These calculated values have been blurred a little, so none is exact.

Estimated energy relative to the main interface site (in place of Si, in the third atomic layer of Si) for As in place of Ge or Si at the interface of Si0.5Ge0.5 on Si(001) (1.69×10¹⁴ per cm²) (remark: the alloy is an ordered stand-in) (approximate r2SCAN): about 0.0 eV.
For Li as an interstitial at the interface of Si0.75Ge0.25 on Si(110) (1.19×10¹⁴ per cm²) (remark: the alloy is an ordered stand-in), we find the approximate HSE06 energy relative to the main interface site (as an interstitial, in the interior of Si) to be 0.08 eV.
Approximate r2SCAN puts the energy relative to the main interface site (as an interstitial, in the interior of Si) for O_i at the Si<sub>0.75</sub>Ge<sub>0.25</sub>/Si(001) heterointerface (at a coverage of 1.69 × 10¹⁴ atoms cm⁻²) (remark: the alloy is an ordered stand-in; a nearly equal site gives another shift) at about 0.1 eV.
The approximate r2SCAN data give the energy relative to the main interface site (in place of Ga, in the fourth atomic layer of GaSb) for the InAs/GaSb(001) heterostructure with an interfacial Ga atom replaced by Mn (at a coverage of 1.33 × 10¹⁴ atoms cm⁻²) as about 0.07 eV.
We consider Bi substituting for Ge or Si at the Ge/Si(001) heterointerface (at a coverage of 1.69 × 10¹⁴ atoms cm⁻²), for which the approximate r2SCAN energy relative to the main interface site (in place of Si, in the first atomic layer of Si) is about 0.0 eV.
The entry for substitutional Tl on Ge or Si sites at the Si<sub>0.5</sub>Ge<sub>0.5</sub>/Si(110) interface (at a coverage of 1.19 × 10¹⁴ atoms cm⁻²) (remark: the alloy is an ordered stand-in) records the approximate r2SCAN energy relative to the main interface site (in place of Si, in the second atomic layer of Si0.5Ge0.5) as about -0.1 eV.
The energy relative to the main interface site (in place of Ge, in the third atomic layer of Si0.75Ge0.25) for lead occupying germanium or silicon sites at the interface of silicon grown on (001)-oriented Si<sub>0.75</sub>Ge<sub>0.25</sub> (at a coverage of 1.66 × 10¹⁴ atoms cm⁻²) (remark: the alloy is an ordered stand-in), according to approximate r2SCAN, is about 0.0 eV.
If approximate r2SCAN is used for substitutional Be on Ge or Si sites at the Si<sub>0.75</sub>Ge<sub>0.25</sub>/Si(110) interface (at a coverage of 1.19 × 10¹⁴ atoms cm⁻²) (remark: the alloy is an ordered stand-in), the resulting energy relative to the main interface site (in place of Si, in the first atomic layer of Si) is about 0.1 eV.
In approximate HSE06, the energy relative to the main interface site (in place of Ga, in the interior of In0.5Ga0.5P) associated with an interfacial Mg impurity occupying the Al, Ga or In site in the In<sub>0.5</sub>Al<sub>0.5</sub>P-on-In<sub>0.5</sub>Ga<sub>0.5</sub>P(001) heterostructure (at a coverage of 1.55 × 10¹⁴ atoms cm⁻²) is about -0.10 eV.
The approximate r2SCAN data give the energy relative to the main interface site (in place of Si, in the sixth atomic layer of Si) for substitutional Pb on Ge or Si sites at the Si<sub>0.5</sub>Ge<sub>0.5</sub>/Si(111) interface (at a coverage of 1.95 × 10¹⁴ atoms cm⁻²) (remark: the alloy is an ordered stand-in) as about 0.02 eV.
Q: What is the approximate HSE06 energy relative to the main interface site (in place of Ga, in the fourth atomic layer of In0.5Ga0.5P) for an interfacial Mn impurity occupying the Al, Ga or In site in the In<sub>0.5</sub>Al<sub>0.5</sub>P-on-In<sub>0.5</sub>Ga<sub>0.5</sub>P(001) heterostructure (at a coverage of 1.55 × 10¹⁴ atoms cm⁻²)? A: about 0.0 eV.
We report the approximate HSE06 energy relative to the main interface site (in place of Ge, in the interior of Si0.5Ge0.5) for substitutional C on Ge or Si sites at the Si<sub>0.5</sub>Ge<sub>0.5</sub>/Si(111) interface (at a coverage of 1.95 × 10¹⁴ atoms cm⁻²) (remark: the alloy is an ordered stand-in) as 0.07 eV.
Property: energy relative to the main interface site (in place of Si, in the second atomic layer of Si0.75Ge0.25); system: tellurium occupying germanium or silicon sites at the interface of silicon grown on (001)-oriented Si<sub>0.75</sub>Ge<sub>0.25</sub> (at a coverage of 1.66 × 10¹⁴ atoms cm⁻²) (remark: the alloy is an ordered stand-in); approximate HSE06 value: -0.01 eV.
Turning to C substituting for Ge or Si at the Ge/Si(001) heterointerface (at a coverage of 1.69 × 10¹⁴ atoms cm⁻²), the approximate HSE06 energy relative to the main interface site (in place of Si, in the interior of Si) amounts to about 0.0 eV.
Property: energy relative to the main interface site (in place of Ge, in the second atomic layer of Ge); system: In_Ge at the GaAs/Ge(001) heterointerface (at a coverage of 1.55 × 10¹⁴ atoms cm⁻²); approximate r2SCAN value: about 0.87 eV.
